ML estimates (not calculations).

Rh(111) on CaSnO3(001) (orthorhombic perovskite structure) by ML-r²SCAN+rVV10 with HSE06 band edges → Schottky barrier Φ_n 1.06 eV
orthorhombic ordered Ni₂Ga₀.₅Al₀.₅ (#63) by ML-r2SCAN meta-GGA → ΔE_f -0.38 eV/atom
Ag2BeSiTe4 (Pmn21) by ML-G0W0 with spin-orbit coupling → predicted band gap E_g 1.22 eV
orthorhombic SrMg₂CdS₄ (#47) by ML-r2SCAN meta-GGA → high-frequency dielectric constant ε_∞ 5.34
orthorhombic Sc₁₀Co₇Ga₃ (#26) by ML-r2SCAN meta-GGA → ΔE_f -0.33 eV/atom
trigonal Mn₅Pb₂O₆ (#162) by ML-r2SCAN meta-GGA → intrinsic resistivity at 300 K 55 μΩ·cm
NiTa6Al (Fm-3m), (111) surface by ML-r2SCAN meta-GGA → r²SCAN adsorption energy of CH₃ -0.38 eV
triclinic BaLa₂Si₂GeO₆ (#2) by ML-DD-r²SCANH with spin-orbit coupling → predicted band gap E_g 2.26 eV
monoclinic V₃Cd₂CoSn₂O₁₃ (#15) by ML-r²SCAN+U (remark: without LO-TO splitting) → highest-frequency Γ mode without LO–TO splitting 872 cm-1
orthorhombic Hf₃BN₂ (#71) by ML-r2SCAN meta-GGA → intrinsic resistivity at 300 K 16.4 μΩ·cm
Mg6PIr (Pmm2) by ML-r2SCAN meta-GGA → ΔE_f -0.33 eV/atom
non-crystalline SiSrTiOxNy (Si:Sr:Ti = 56:39:5, O:N = 73:27) by ML-HSE06 hybrid DFT (remark: a learned potential made the glass) → predicted bandgap with tail states 3.74 eV
cubic HfCoAs (#216), (110) slab, from the bulk band edges by ML-HSE06 hybrid DFT → ionization potential 4.33 eV
non-crystalline B₃₁C₈H₄₈W₁₃ (ρ = 1.964 g/cm³) by ML-r2SCAN meta-GGA (remark: a learned potential made the glass) → zero-frequency dielectric constant 10.6
amorphous Ta40Ni31Sn29 oxide by ML-r²SCAN+rVV10 (remark: a learned potential made the glass) → energy of formation from the elements -2.37 eV/atom
A15 Nb, Co at infinite dilution by ML-r2SCAN meta-GGA → solution energy E_sol (elemental solute reference) 0.11 eV
hexagonal LuZn₈GaPb (#183), single Zn ↔ Pb site swap, charge: 0 by ML-r2SCAN meta-GGA → swap energy ΔE_swap for two nearby atoms 0.72 eV
Sr6HfO8 (Fm-3m) by ML-r²SCAN0 → static dielectric constant κ 12.3
trigonal Hf₆HN₂ (#162) by ML-r2SCAN meta-GGA → intrinsic resistivity at 300 K 80 μΩ·cm
BaZr on a-HfSiO₄ by ML-r2SCAN meta-GGA (remark: a learned potential made the glass; this method failed a lab check) → WF_eff 3.61 eV
amorphous Al84Zn16 oxide by ML-r²SCAN+rVV10 (remark: a learned potential made the glass) → mass per unit volume 3.45 g cm⁻³
Ra2Si20H3C2 (P-3m1) by ML-r²SCAN, quasi-harmonic to first order → r2SCAN-calculated average linear thermal expansivity at T = 300 K 5.9 ppm/°C
In0.0625Al0.75Ga0.1875As0.5625P0.4375/In0.1875Ga0.8125As0.25P0.75 on In0.3125Al0.6875P(001) by ML-HSE06+SOC (remark: this method failed a lab check) → conduction band step from In₀.₀₆₂₅Al₀.₇₅Ga₀.₁₈₇₅As₀.₅₆₂₅P₀.₄₃₇₅ to In₀.₁₈₇₅Ga₀.₈₁₂₅As₀.₂₅P₀.₇₅ 0.21 eV
Hf2SnZn (Cmcm), (010) surface by ML-r2SCAN meta-GGA → workfunction 4.63 eV